Surrogate-model predictions

At the ML-estimated r2SCAN+rVV10 level, P-6m2 WC(11-20) on P-3m1 Ba3MgNb2O9(0001) (remark: this method failed a lab check: work of separation) shows a work of interfacial separation of 2.33 J/m2.
According to ML-estimated r2SCAN+rVV10, NiAl(110) [Pm-3m]/Nb3Se4(10-10) [P63/m] has a work of interfacial separation of 1.42 J/m2.
At the ML-estimated r2SCAN+rVV10 level, P6/mmm NbAu2(11-20) on Fd-3m LaRu2(110) shows a work of interfacial separation of 3.82 J/m2.
According to ML-estimated r2SCAN+rVV10, Os(0001)/WO2(111) (tugarinovite structure) (remark: this method has passed no lab check, and failed one on pairs that react) has a work of separation (WoS) of 3.01 J/m2.